Machine-learning estimates, not calculations

Within ML-predicted HSE06, rhenium incorporated on the hafnium sublattice complexed with silicon incorporated on the oxygen sublattice (Re_Hf–Si_O) in polar orthorhombic HfO2 (space group Pca21) (remark: shallow levels aren't counted) is found to have a trap level Et − Ev (+1/0) of 3.21 eV.
Within ML-HSE06, Ba on B's site next to Sn on B's site in BN (space group F-43m) is found to have a complex binding energy for Ba_B⁺¹ + Sn_B⁺¹ → (Ba_B-Sn_B)⁺² (energy released on pairing) of 0.11 eV.
Within surrogate HSE06, Mo on Zr's site next to interstitial C in monoclinic ZrO2 (space group P21/c) is found to have a complex binding energy for Mo_Zr⁺¹ + C_i⁺⁴ → (Mo_Zr-C_i)⁺⁵ (energy released on pairing) of -0.54 eV.
Boron incorporated on the silicon sublattice complexed with platinum incorporated on the silicon sublattice (B_Si–Pt_Si) in 4H-SiC was studied in ML-estimated HSE06, where its complex binding energy for B_Si⁻¹ + Pt_Si⁺¹ → (B_Si-Pt_Si)⁰ (energy released on pairing) equals 0.71 eV.
Within ML-HSE06, rhenium incorporated on the silicon sublattice complexed with yttrium incorporated on the silicon sublattice (Re_Si–Y_Si) in β-Si3N4 (space group P63/m) is found to have a complex binding energy for neutral pair from neutral constituents (energy released on pairing) of 2.88 eV.
Within ML-predicted HSE06, niobium incorporated on the aluminum sublattice complexed with an oxygen self-interstitial (Nb_Al–O_i) in corundum (Al2O3) (remark: shallow levels aren't counted) is found to have a trap level Et − Ev (0/-1) of 4.85 eV.
Hafnium incorporated on the silicon sublattice complexed with scandium incorporated on the silicon sublattice (Hf_Si–Sc_Si) in alpha-quartz SiO2 was studied in ML-estimated HSE06, where its complex binding energy for neutral pair from neutral constituents (energy released on pairing) equals 0.34 eV.
Within ML-estimated HSE06, substitutional selenium complexed with interstitial vanadium in Si-I is found to have a complex binding energy for Se_Si⁰ + vanadium_i⁰ → (Se_Si-vanadium_i)⁰ (energy released on pairing) of 1.23 eV.
Zinc incorporated on the gallium sublattice complexed with interstitial chlorine (Zn_Ga–Cl_i) in zinc blende GaAs (space group F-43m) was studied in ML-estimated HSE06, where its complex binding energy for neutral pair from neutral constituents (energy released on pairing) equals 1.34 eV.
Within surrogate HSE06, carbon incorporated on the oxygen sublattice complexed with phosphorus incorporated on the oxygen sublattice (C_O–P_O) in hexagonal La2O3 (space group P-3m1) (remark: shallow levels aren't counted) is found to have a trap level Et − Ev (+7/+5) of 1.6 eV.
Carbon incorporated on the germanium sublattice complexed with silicon incorporated on the germanium sublattice (C_Ge–Si_Ge) in α-quartz GeO2 (space group P3121) was studied in surrogate HSE06, where its complex binding energy for C_Ge⁰ + Si_Ge⁰ → (C_Ge-Si_Ge)⁰ (energy released on pairing) equals -0.07 eV.
Interstitial iron (Fe_i) diffusion in ordered Hf0.5Zr0.5O2 (space group Pc) (ordered ferroelectric, 3+ charge state) was studied in estimated HSE06, where its migration barrier equals 2.52 eV.
Substitutional boron complexed with interstitial copper (B_C–Cu_i) in diamond (C) was studied in ML-estimated HSE06 (remark: shallow levels aren't counted), where its trap level Et − Ev (0/-1) equals 4.76 eV.
Within ML-HSE06, arsenic incorporated on the oxygen sublattice complexed with cadmium incorporated on the gallium sublattice (As_O–Cd_Ga) in beta-Ga2O3 (space group C2/m) (remark: shallow levels aren't counted) is found to have a trap level Et − Ev (+6/+4) of 0.82 eV.
Ca on Ga's site next to Lu on Ga's site in wurtzite GaN (space group P63mc) was studied in ML-HSE06, where its complex binding energy for Fermi energy at mid-gap (energy released on pairing) equals -0.05 eV.
Within surrogate HSE06, interstitial phosphorus (P_i) diffusion in WS2 (space group P63/mmc) (bulk 2H, 1- charge state) is found to have a migration barrier of 1 eV.
Gallium incorporated on the oxygen sublattice complexed with magnesium incorporated on the zinc sublattice (Ga_O–Mg_Zn) in wurtzite ZnO (space group P63mc) was studied in ML-estimated HSE06, where its complex binding energy for Ga_O⁻¹ + Mg_Zn⁰ → (Ga_O-Mg_Zn)⁻¹ (energy released on pairing) equals -0.21 eV.
Nb on Al's site next to a vacancy of Al in wurtzite AlN (space group P63mc) was studied in surrogate HSE06 (remark: shallow levels aren't counted), where its trap depth Ec − Et (+1/0) equals 4.03 eV.